Read every value below as a machine-learned estimate of what the stated method would give, not as a calculation or measurement. Some random noise has been added.

Method: ML-HSE06; property: neutral complex binding energy; structure: a single Ru interstitial as a nearest neighbour of Re at a site normally held by Ge in Ge (Fd-3m); value: 1.86 eV.
Result for a pair of adjacent defects in germanium comprising Sr substituting for Ge and Cd occupying one Ge site, ML-HSE06 level, pair binding strength (energy by which the neutral pair lies below its separate neutral constituents): 1.61 eV.
Using ML-HSE06, we find that the pair dissociation energy (energy needed to split the neutral pair into isolated neutral defects) for the Mo interstitial in the first coordination shell of a single Pt interstitial in silicon is 1.0 eV.
For the Pd interstitial and a single vanadium interstitial side by side in germanium, ML-HSE06 gives the neutral binding energy (referenced to the two isolated neutral defects, positive if pairing is favoured) as 0.97 eV.
The ML-HSE06 data give the neutral-pair binding energy (positive when the pair is more stable than its separate neutral parts) for the nearest-neighbour configuration of Sb at a site normally held by Si and Mn at a site normally held by Ge in SiGe as about 2.0 eV.
The table lists the ML-HSE06 neutral complex binding energy for Sr substituting for Si and substitutional Co on neighbouring sites in Si as 1.44 eV.
When the complex formed when the B_i defect joins the PV cluster in Si is treated with ML-HSE06, the interstitial trapping energy (energy before capture minus energy after, neutral charge states throughout) is 6.58 eV.
The table lists the ML-HSE06 binding energy (drop in energy from two distant neutral defects to one neutral pair) for Ba occupying one Ge site paired with the Pt interstitial at nearest-neighbour distance in germanium as about 2.33 eV.
Note that the ML-HSE06 pair binding energy for a complex of an interstitial Pt atom and a single In atom replacing Si at nearest-neighbour separation in SiGe (remark: all defects neutral) is 1.25 eV.
The defect-pair binding energy obtained with ML-HSE06 for O at an interstitial site with one Cu atom in an interstitial position as its nearest neighbour in Ge (remark: all defects neutral) is about 0.7 eV.
If ML-HSE06 is used for the Ni_i defect directly beside Hf occupying one Si site in SiGe (F-43m), the resulting binding energy (neutral pair relative to its separate neutral parts, positive if bound) is about 0.5 eV.
According to ML-HSE06, the attachment energy (one extra neutral interstitial joining a neutral cluster, positive if bound) for a single Hf interstitial trapped by a cluster of one Bi substituted next to a vacancy in silicon equals 3.3 eV.
[ML-HSE06] The pairing energy (isolated neutral defects minus neutral pair, positive if bound) for the Ru interstitial next to an interstitial Ag atom in Ge (Fd-3m) is about 1.11 eV.
Modelling a pair of adjacent defects in germanium comprising Au occupying one Ge site and the Pd interstitial with ML-HSE06, one finds that the defect-pair binding energy (all species neutral, positive for attraction) is 1.1 eV.
The predicted interstitial trapping energy (energy before capture minus energy after, neutral charge states throughout) for the complex formed when an interstitial vanadium atom joins a vacancy whose nearest neighbours include four Mg in Ge, using ML-HSE06, is 2.4 eV.
Based on ML-HSE06, the interstitial trapping energy (energy before capture minus energy after, neutral charge states throughout) for germanium containing one Cr atom in an interstitial position attached to a vacancy whose nearest neighbours include three Se is estimated at about 2.1 eV.
The ML-HSE06 data give the trapping energy (energy released when the neutral cluster binds one more neutral interstitial) for a vacancy whose nearest neighbours include three C in Ge (Fd-3m) with Cr at an interstitial site attached as 4.13 eV.
